- Rh2MoGe [Fm-3m], germanium–molybdenum anti-site defect pair, charge: 0: ML-DFT (r2SCAN) antisite pair formation energy (nearby sites) 0.68 eV
- crystalline Ti3AlC4/amorphous zirconia interface, interfacial oxygen 4.5 nm⁻²: ML-DFT (r2SCAN) (remark: a learned potential made the glass; this method failed a lab check) EWF 3.62 eV
- Nb5Ge3N [P63/mcm], (10-10) surface: ML-DFT (r2SCAN) vacuum work function 4.63 eV
- ZrGe7N8 [Fm-3m]: ML-DFT (r2SCAN) mean linear CTE at 300 K 9.0 10⁻⁶/K
- P-3m1 HfSe2(0001) on P-6m2 TaN(10-10): ML-r2SCAN+rVV10 (remark: this method failed a lab check) work of separation per unit area 0.37 J/m^2
- Cs6Li3Al3P2As4 [Ibam]: ML-hybrid DFT (HSE06) predicted band-gap energy 1.92 eV
- Ru3AlGe2 [P4/mmm], (001) surface: ML-DFT (r2SCAN) vacuum work function 4.73 eV
- La6Sc3Al5C3O15 [R3m]: ML-HSE06 with spin-orbit coupling where it matters, over all directions me* 0.86 m_e
- LuBi [Fm-3m], (111) surface: ML-r2SCAN+rVV10 vacuum work function 2.78 eV
- Ta in Al at 900 K: ML-DFT (r2SCAN) ΔG_seg (bulk → GB) -0.30 eV
- GdNi2 [Fmmm]: ML-DFT (r2SCAN) G-modulus 32.5 GPa
- NbSnBiP4O16 [P-1], at 300 K: ML-DFT (r2SCAN) lattice contribution to thermal conductivity in the isotopically pure limit 1.53 W m-1 K-1